Please note that all values here are machine-learned estimates of the indicated method's results, not actual calculations or measurements. Some random noise has been added.

Property: binding energy E<sub>b</sub> for neutral pair from neutral constituents (positive means attraction); system: the complex formed by Fe replacing Si and S replacing Ge (Fe<sub>Si</sub>–S<sub>Ge</sub>) in zinc blende Si<sub>0.5</sub>Ge<sub>0.5</sub> (alloy with ordered site occupancy); ML-DFT-HSE06 value: about 2.1 eV.
At the ML-DFT-HSE06 level, the pair binding energy (neutral pair from neutral constituents, positive means attraction) for the (Nb<sub>i</sub> + Al<sub>Si</sub>) complex in zinc-blende SiGe (alloy in an ordered configuration) is 1.3 eV.
Note on vanadium on a lattice site next to Li on a lattice site in α-germanium: complex binding energy (energy released on pairing) for neutral pair from neutral constituents with ML-DFT-HSE06 is 1.9 eV.
In the case of the Cr_i–As_Ge center in diamond-cubic germanium (Fd-3m, No. 227), the binding energy (positive if they attract) (between neutral defects) from ML-DFT-HSE06 is about 0.7 eV.
The interstitial detachment energy (cost of moving the added interstitial far from the cluster, all species neutral) obtained with ML-DFT-HSE06 for a monovacancy with one Ge substituted in its first shell in diamond cubic silicon (Fd-3m) with the Nb interstitial attached is 3.1 eV.
Turning to vanadium at an interstitial site trapped by a vacancy whose nearest neighbours include three In in diamond-cubic germanium (Fd-3m) (remark: all defects neutral), the ML-DFT-HSE06 incremental interstitial binding energy amounts to 1.9 eV.
We consider a substitutional Au atom neighboring a substitutional vanadium atom in diamond-cubic Ge, for which the ML-DFT-HSE06 binding energy (positive if they attract) (between neutral defects) is 0.9 eV.
For a system consisting of the defect in diamond-cubic Ge (Fd-3m) made by adding the F interstitial to a complex of one vacancy and four Mg on adjoining lattice sites (remark: all defects neutral), the ML-DFT-HSE06 interstitial trapping energy is 4.5 eV.
For the C$_\text{Si}$–Ca$_\text{Si}$ pair in zinc blende SiGe (F$\bar{4}$3m, atomically ordered alloy), we find the ML-DFT-HSE06 binding energy (positive if they attract) (between neutral defects) to be 0.5 eV.
Within ML-DFT-HSE06, the binding energy of the complex (neutral pair from neutral constituents, isolated defects minus complex) for the (Zr_Si + Al_i) complex in elemental silicon-I comes to about 1.8 eV.
Method: ML-DFT-HSE06; property: binding energy of the added interstitial; structure: diamond cubic Si (Fd-3m) containing a single S interstitial attached to the dopant-decorated vacancy InV (remark: all defects neutral); value: about 4.8 eV.
The entry for one S atom in an interstitial position bound to a vacant site bordered by one Te in substitutional positions in diamond cubic elemental silicon (Fd-3m, no. 227) (remark: all defects neutral) records the ML-DFT-HSE06 interstitial-to-cluster binding energy as 4.8 eV.
According to ML-DFT-HSE06, the pair binding energy (positive if bound) for neutral defects for Br on Ge's site next to interstitial Hf in zinc-blende SiGe (F-43m, an ordered alloy) equals 2.3 eV.
The ML-DFT-HSE06 value of the binding energy (positive if they attract) (between neutral defects) for copper replacing germanium complexed with vanadium at an interstitial site in zinc blende Si0.5Ge0.5 (an ordered alloy) is 1.87 eV.
Next is a complex of one vacancy and one P and two C on adjoining lattice sites in diamond cubic Si (Fd-3m), where ML-DFT-HSE06 puts the vacancy-dopant cluster binding energy (amount by which the neutral cluster lies below all its isolated neutral parts) at 2.7 eV.
Going by ML-DFT-HSE06, the binding energy (positive if they attract) (between neutral defects) for Nb at a substitutional site paired with a Cl interstitial defect in silicon-I should be about 2.9 eV.
Density functional theory with ML-DFT-HSE06 puts the pairing energy (positive if bound) for neutral pair from neutral constituents for the Bi_Ge-Nb_Ge complex in Ge at about 1.2 eV.
For a complex of Mn at a substitutional site and interstitial S in diamond-cubic Ge, the E_bind (energy released on pairing) for neutral defects at the ML-DFT-HSE06 level of theory is about 0.9 eV.
